Estimated by a model fitted to DFT

Compound, Space group, Case, Theory, Result
monoclinic hafnium oxide, -, "As–vacancy pair moving on the O sublattice, 1+ charge state", ML-r²SCAN, migration barrier 2.87 eV
4H-silicon carbide, -, "diffusion of interstitial Mn, 1+ charge state", ML-estimated r²SCAN, migration barrier 3.37 eV
wurtzite GaN, P63mc, Hf on Ga's site next to Mg on Ga's site, ML-estimated HSE, association energy (positive means attraction) for EF at midgap 0.54 eV
diamond cubic silicon, Fd-3m, Zn_Si–Sb_Si pair, ML-HSE, association energy (positive means attraction) for (Sb_Si-Zn_Si)^-1 from Sb_Si^+1 + Zn_Si^-2 1.2 eV